Learned estimates of DFT results

* monoclinic Ba9Y2S12 [C2/m]: ML-r2SCAN+rVV10 compression modulus 49.5 GPa
* melt-quenched amorphous Si23.9Mg10.4B3O62.7: ML-r²SCAN (remark: a learned potential made the glass) εs 5.38
* melt-quenched amorphous SnGePTe (atomic ratio Sn:Ge:P:Te = 29:11:39:21): ML-r2SCAN+rVV10 (remark: a learned potential made the glass) elastic modulus (E) 37.0 GPa
* CrOCl [Pmmn], (100) surface: ML-r²SCAN surface formation energy 0.37 J/m2